Calculated results with some random noise added

With approximate HSE06, we obtain for Ga on Hf's site next to Ga on Hf's site in HfZrO4 in Pc (an ordered alloy) (remark: the host may rearrange around Ga_Hf–Ga_Hf(0)) an energy released by the reaction Ga_Hf(0) + Ga_Hf(0) → Ga_Hf–Ga_Hf(0) of 1.66 eV.

Calculations on Ca on Zr's site next to Mg on Zr's site in baddeleyite (ZrO2) with approximate HSE06 (remark: the host may rearrange around Ca_Zr–Mg_Zr(0); the host may rearrange around Ca_Zr(0)) yield an energy gain upon Ca_Zr(0) + Mg_Zr(0) → Ca_Zr–Mg_Zr(0) of 0.71 eV.